| Crystal | Symmetry | Theory | Result |
|---|---|---|---|
| Ta2AlO6 | Ama2 | ML-r2SCAN+U | mean linear CTE at 300 K 3.3 10⁻⁶/K |
| Li2TaNbO6 | R3 | ML-r2SCAN, quasi-harmonic to first order | r²SCAN orientation-averaged coefficient of linear thermal expansion at 300 K 12.2 10⁻⁶/K |